Surrogate-model predictions

monoclinic hafnium dioxide, defect pair of indium replacing hafnium and nickel replacing hafnium by ML-hybrid DFT (HSE06) => binding energy of the complex (Fermi energy at the conduction band edge, > 0 is attractive) -0.4 eV